Surrogate-model predictions

When a film of tungsten (110) on paratellurite-structured tellurium dioxide (101) is calculated with ML-predicted r2SCAN+rVV10 (remark: this method failed a lab check: a work of adhesion's change between two substrates), the ideal work of separation (W_sep) is 2.91 J/m^2.
When manganese arsenide (101̄0) [P6₃/mmc] grown on SrTl (110) [Pm3̄m] is calculated with ML-predicted r2SCAN+rVV10, the separation work is 1.27 J/m^2.
We ran ML-predicted r2SCAN+rVV10 on lanthanum monotelluride (100) [Fm3̄m] grown on Mo₃Ge (100) [Pm3̄n] and found that its separation work is 1.97 J/m^2.
When Cd(0001) on Hf-ended SrHfO3(101) (orthorhombic perovskite structure) is calculated with ML-predicted r2SCAN+rVV10 (remark: this method failed a lab check: a work of adhesion's change between two substrates), the ideal work of separation (W_sep) is 0.69 J/m^2.
When a film of vanadium (110) on FeB-structured zirconium monosilicide (210) is calculated with ML-predicted r2SCAN+rVV10 (remark: this method has passed no lab check, and failed one on pairs that react), the ideal work of separation (W_sep) is 3.8 J/m^2.
When tantalum dioxide (100) [P4₂/mnm] grown on scandium arsenide (100) [Fm3̄m] is calculated with ML-predicted r2SCAN+rVV10, the separation work is 1.27 J/m^2.
We ran ML-predicted r2SCAN+rVV10 on AuZn (110) [Pm3̄m] grown on gadolinium oxide (110) [Ia3̄] (remark: this method failed a lab check: work of separation) and found that its separation work is 1.04 J/m^2.
We ran ML-predicted r2SCAN+rVV10 on titanium(III) oxide (112̄0) [R3̄c] grown on ruthenium (101̄1) [P6₃/mmc] and found that its separation work is 2.97 J/m^2.
When Pd₃Sn (111) [Pm3̄m] grown on sodium (110) [Im3̄m] is calculated with ML-predicted r2SCAN+rVV10, the separation work is 1.47 J/m^2.
When vanadium (100) [Im3̄m] grown on ZrMo₂ (110) [Fd3̄m] is calculated with ML-predicted r2SCAN+rVV10, the separation work is 4.88 J/m^2.
We ran ML-predicted r2SCAN+rVV10 on Ba₂ZnAs₂ (110) [Ibam] grown on zirconium diselenide (0001) [P3̄m1] and found that its separation work is 0.62 J/m^2.
We ran ML-predicted r2SCAN+rVV10 on Fm-3m Cu(110) on I4/mcm Ir3Si(001) and found that its separation work is 4.23 J/m^2.
We ran ML-predicted r2SCAN+rVV10 on Im-3m Li(100) on Fddd TiSi2(001) and found that its separation work is 1.58 J/m^2.
When P-6m2 NbN(10-10) on P42/mnm MgSb2O6(100) is calculated with ML-predicted r2SCAN+rVV10 (remark: this method failed a lab check: work of separation), the separation work is 1.36 J/m^2.
When Ti₃Ge (110) [I4̄] grown on magnesium sulfide (100) [Fm3̄m] is calculated with ML-predicted r2SCAN+rVV10 (remark: this method failed a lab check: work of separation), the separation work is 1.1 J/m^2.
When Fd-3m PrPt2(110) on I4/mmm Na4OI2(001) is calculated with ML-predicted r2SCAN+rVV10 (remark: this method failed a lab check: work of separation), the separation work is 0.62 J/m^2.